Estimates for ideal, clean interfaces

ML-predicted r²SCAN+rVV10 gives a film of YZn(100) on Tm(101̄0) a work of separation of 2.56 J/m².

ML-predicted r²SCAN+rVV10 gives a film of Cu(111) on ZrGe₂(021) a work of separation of 2.31 J/m².

ML-predicted r²SCAN+rVV10 predicts that P63/mmc Cr2AlC(0001) on P-6m2 MoP(10-11) has a work of separation of 4.88 J/m².

ML-predicted r²SCAN+rVV10 gives a film of InSe(0001) [P6̄m2] on BiCuS₂(100) a work of separation of 0.31 J/m².